Predictions of a model fitted to DFT for real and hypothetical materials (not calculations)

1. InAs0.75P0.25–In0.1875Al0.6875Ga0.125As heterointerface grown on InAs(001): ML-HSE06 with spin–orbit coupling (remark: this method failed a lab check) valence band discontinuity ΔEv (positive if higher in InAs0.75P0.25) 0.00 eV
2. monolayer phosphorene on Co(0001): ML-r2SCAN+rVV10 work per unit area to rigidly separate the interface 3.27 J/m^2
3. orthorhombic SnLu2S4 (Pnma): ML-r2SCAN and r2SCAN+rVV10 static dielectric constant ε0 37.8
4. tetragonal Al2CuNaTe4 (I-4): ML-r2SCAN+rVV10 bulk modulus K 41.9 GPa
5. AgNbO3–KNbO3 heterointerface grown on K0.5Ag0.5Ta0.25Sb0.75O3(001): an ML model of a dielectric-dependent hybrid with spin–orbit coupling (remark: this method failed a lab check) conduction band discontinuity ΔEc (positive if higher in KNbO3) -0.01 eV
6. amorphous Zr29In34Se37: ML-r2SCAN+rVV10 (remark: a learned potential made the glass) formation energy per atom (E_form) -0.66 eV/atom
7. orthorhombic Pt2SmCa (Amm2): ML-DFT (r2SCAN) unscreened plasma frequency 4.31 eV
8. ReB2 on a c-BN (001) substrate: ML-r2SCAN with HSE06 band edges (remark: this method failed a lab check) Schottky barrier Φn 2.91 eV